compound & space group & method & remark & result \\
\hline
SrF$_2$(111) grown on Fe(110), coincidence cell 2 & - & ML-r2SCAN+rVV10 & this method failed a lab check & work of separation 0.9 J m⁻² \\
barium nickelate & P6$_3$/mmc, #194 & ML-r2SCAN+rVV10 & - & shear modulus μ 45 GPa \\
C$_{15}$H$_{11}$NS & Cmc2$_1$, #36 & ML-r2SCAN+rVV10 & - & bulk modulus 11 GPa \\
ordered UAs$_{1.5}$P$_{0.5}$ & P$\bar{1}$, #2 & ML-r2SCAN+U+rVV10 & without LO-TO splitting & top zone-centre optical mode 305 cm^-1 \\